Rh$_{6}$Zn$_{2}$C in Fmmm, No. 69
functional: ML-r²SCAN
elastic constant C$_{33}$: 323 GPa

SrZn(CO$_{3}$)$_{2}$ in R$\bar{3}$, No. 148
functional: ML-r²SCAN
elastic constant C$_{33}$: 95 GPa

SrLa$_{3}$Zn$_{7}$Cu$_{2}$Ag in I4/mmm, No. 139
functional: ML-r²SCAN
elastic constant C$_{33}$: 85 GPa

Cu5P in P-62m
functional: ML-r²SCAN
elastic constant C$_{33}$: 231 GPa

La$_{3}$MgO in Cmmm, No. 65
functional: ML-r2SCAN+rVV10
elastic constant C$_{33}$: 89 GPa

PdW$_{2}$N$_{3}$ in P$\bar{6}$m2, No. 187
functional: ML-r²SCAN
elastic constant C$_{33}$: 610 GPa

CaZnO$_{2}$ in P$\bar{1}$, No. 2
functional: ML-r²SCAN
elastic constant C$_{33}$: 149 GPa

Cu$_{3}$Ag$_{4}$B$_{4}$Ru$_{4}$Pt in Amm2, No. 38
functional: ML-r²SCAN
elastic constant C$_{33}$: 288 GPa

Y$_{2}$PtZn$_{2}$ in C2/m, No. 12
functional: ML-r²SCAN
elastic constant C$_{33}$: 117 GPa

Ba$_{6}$MgGe in I4/mmm, No. 139
functional: ML-r²SCAN
elastic constant C$_{33}$: 22 GPa

DyPtAl in Pnma, No. 62
functional: ML-r²SCAN
elastic constant C$_{33}$: 175 GPa

V$_{4}$CrCo in Cm, No. 8
functional: ML-r²SCAN
elastic constant C$_{33}$: 282 GPa